Estimates, from a fitted model

Columns: ML-estimated thermal conductivity k [W/(cm K)]; ML-estimated formation enthalpy [eV/atom]; ML-estimated θ_D [kelvin]; ML-estimated average volume per atom [Å³]
In0.78Yb1.22Si2O7: 0.042, -3.16, 499, 12.2
Bi2Se4Sr3Te2: 0.0064, -1.28, 196, 31
B0.8Ga0.2Cl3 [P63/m, hexagonal]: 0.014, -1.19, 160, 26
CrGeS3 [R-3]: 0.036, -0.69, 297, 19.5
CeCo4P12: 0.13, -0.64, 620, 14.2
Nb2PdS7Zn: 0.029, -0.89, 264, 20
Mg0.88Zn0.12O: 0.09, -2.96, 833, 9.4
CoPb0.02Sn1.98O5: 0.065, -1.77, 470, 11.7
Bi3CaNd3: 0.030, -1.07, 183, 32
CsTcO4: 0.015, -1.78, 170, 21
Ca3Si2Bi2Se3O19: 0.015, -1.99, 391, 13.0
Ca1.008Mg0.984Fe0.005Mn0.003C1.6N0.4O6: 0.036, -2.22, 520, 11.1
K6Ba4Hf2Ge2S15: 0.0078, -1.71, 225, 27
FeLiS2: 0.077, -0.92, 294, 19.4
LiAlS2: 0.10, -1.50, 420, 19.7
Ca2Sc2Te5: 0.014, -1.60, 218, 30